Machine-learning estimates, not calculations

sinoite (disilicon dinitride oxide), complex formed by magnesium substituting for silicon and gallium substituting for nitrogen
functional: estimated HSE06
remark: shallow levels aren't counted
transition level above valence band (-2/-3): 5.6 eV

beta-gallium oxide, complex formed by rhenium substituting for gallium and lithium substituting for gallium
functional: surrogate HSE06
remark: shallow levels aren't counted
transition level above valence band (+2/+1): 1.64 eV

monoclinic ZrO2 (P21/c), P on Zr's site next to W on Zr's site
functional: estimated HSE06
remark: shallow levels aren't counted
transition level above valence band (+2/+1): 3.55 eV

wurtzite gallium nitride (P63mc, No. 186), complex formed by chlorine in an interstitial position and yttrium substituting for gallium
functional: surrogate HSE06
remark: shallow levels aren't counted
transition level above valence band (+1/0): 2.3 eV